Predictions of a model fitted to DFT for possibly hypothetical materials.

With ML-r2SCAN meta-GGA, we obtain for Ni3CuSi4 (Pmn21, #31) a ρ(300 K) of 14.8 μΩ cm.

With ML-r2SCAN meta-GGA, we obtain for ZrRhPdZn (I-4m2, #119) a ρ(300 K) of 11.5 μΩ cm.

Calculations on ZrAg4Al8 (I4/mmm, #139) with ML-r2SCAN meta-GGA yield a ρ(300 K) of 21.5 μΩ cm.

With ML-r2SCAN meta-GGA, we obtain for IrZn (P63/mmc, #194) a ρ(300 K) of 8.9 μΩ cm.